Neural-network predictions for possibly hypothetical materials (not calculations).

compound, space group, system, functional, remark, result
ZnO, F-43m, "(100) surface, from the bulk band edges", ML-r²SCAN, -, ionization energy 5.38 eV
orthorhombic perovskite-structured CaTiO3(001)/Ta(110) interface, -, -, ML-r²SCAN+rVV10 with HSE06 band edges, -, n-type SBH -0.01 eV
amorphous Ge0.13Te0.21Se0.66, -, -, ML-r²SCAN+D3, a learned potential made the glass, energy of formation (E_form) -0.01 eV atom⁻¹
IrP3(100)/MoSe2(0001) stack, -, -, ML-r²SCAN+rVV10 with HSE06 band edges, -, valence band offset of IrP3 with respect to MoSe2 0.62 eV
Fe(110) on Zr-ended SrZrO3(101) (orthorhombic perovskite structure), -, -, ML-r²SCAN+rVV10 with HSE06 band edges, -, n-type SBH 1.85 eV
FO2Se2Y6, P-3m1, -, ML-r²SCAN, -, ΔE_f -2.29 eV atom⁻¹
ScPd2Ga–4H-SiC(000-1) interface, -, -, ML-r²SCAN, -, specific interfacial energy 1.42 J/m²
Y2HSe6, P-3m1, -, ML-r²SCAN, -, intraband plasma frequency 3.73 eV
face-centered cubic Rh, -, dilute limit of Sc doping, ML-r²SCAN, -, ΔH_sol (elemental solute reference) -2.36 eV
Ce2K2RbSe6Tl, C2/m, -, ML-r²SCAN+rVV10, -, ΔE_f -1.58 eV atom⁻¹
CdRh on amorphous ZrO2, -, -, ML-r²SCAN, a learned potential made the glass, unrelaxed work of separation 0.79 J/m²
Ca3Pb4Se7, Cc, (010) surface plane, ML-r²SCAN+rVV10, -, surface energy per unit area 0.55 J/m²
BaCa2O3, C2/c, "(10-2) surface, from the bulk band edges", ML-HSE06, -, ionization energy 4.24 eV
monolayer SnS on ZrTe2, -, -, ML-r²SCAN+rVV10, -, unrelaxed work of separation W_sep 0.31 J/m²
"amorphous yttrium tantalum oxynitride (Ta/(Y+Ta) = 0.2, N/(N+O) = 0.13)", -, -, ML-r²SCAN, a learned potential made the glass, energy of formation (E_form) -3.16 eV atom⁻¹
Ni12P7Tm2, P-6, "neutral Tm vacancy, Tm-rich", ML-r²SCAN, -, E_form 3.61 eV
I-42d CuBSe2(110) on P6/mmm LaGa2(0001), -, -, ML-r²SCAN+rVV10, this method failed a lab check, work of separation per unit area 1.89 J/m²
LiSbTe2, Fdd2, -, ML-r²SCAN+rVV10, without LO-TO splitting, maximum zone-center phonon frequency (no LO-TO splitting) 224 cm⁻¹
scheelite-structured HfGeO4(112)/Ga(010) interface, -, -, ML-r²SCAN+rVV10 with HSE06 band edges, -, n-type SBH 2.51 eV
BHf3N3Zr, Pm-3m, "neutral N vacancy, N-rich", ML-r²SCAN, -, E_form 3.62 eV
BiRuFeO5, Pbam, "(001) surface, from the bulk band edges", ML-HSE06, -, ionization energy 5.22 eV
Pb2SiZn6, Immm, -, ML-r²SCAN, -, K_0 58 GPa
amorphous Ga0.45Nb0.38Y0.17O1.88, -, -, ML-r²SCAN+rVV10, a learned potential made the glass, formation energy relative to the pure elements -2.68 eV atom⁻¹
t-HfO2(001)/ZrS2(0001) stack, -, -, ML-r²SCAN+rVV10 with HSE06 band edges, -, valence band offset of HfO2 with respect to ZrS2 -1.80 eV